Surrogate-model predictions

{"formula": "m-hafnium oxide", "case": "Mo_Hf–H_i complex", "xc": "estimated HSE", "remark": "shallow levels aren't counted", "(2+/+) level relative to the valence band maximum [eV]": 2.99}